Estimates, from a fitted model

Columns: ML-estimated electronic permittivity; ML-estimated band gap [electronvolts]
VAlMn<sub>6</sub>O<sub>25</sub>: 4.5, 1.77
Al2FeS4: 5.9, 1.93